{"formula": "BaMg3B8Pt4S18O6", "sg": "P21/c, monoclinic", "xc": "ML-r2SCAN", "remark": "without LO-TO splitting", "highest-frequency Γ mode without LO–TO splitting [cm-1]": 1466}
{"formula": "Al2CoS4", "sg": "Fd-3m, cubic", "xc": "ML-r2SCAN", "estimated VBM–CBM gap [eV]": 1.37}
{"formula": "P63/mmc Ru(0001) on P4/nmm AgLaOS(001)", "xc": "ML-r²SCAN+rVV10 with HSE06 band edges", "remark": "this method failed a lab check", "φ_Bn [eV]": 1.21}
{"formula": "Li(110) on ZrO2(001) (baddeleyite structure)", "xc": "ML-r²SCAN+rVV10 with HSE06 band edges", "φ_Bn [eV]": 0.58}